{"compound": "strontium dihydride (SrH2)", "space_group": "Pnma, #62", "system": "at 300 K", "method": "ML-r2SCAN", "off-diagonal contribution to lattice thermal conductivity in percent": 2.2}
{"compound": "WCuMnO5", "space_group": "P-3, #147", "system": "at 300 K", "method": "ML-r2SCAN", "off-diagonal contribution to lattice thermal conductivity in percent": 19.8}
{"compound": "Co2HfO5", "space_group": "C2/c", "system": "at 300 K", "method": "ML-r2SCAN", "off-diagonal contribution to lattice thermal conductivity in percent": 6.7}
{"compound": "C15H18O5", "space_group": "P2_1, #4", "system": "at 300 K", "method": "ML-r2SCAN", "off-diagonal contribution to lattice thermal conductivity in percent": 31.4}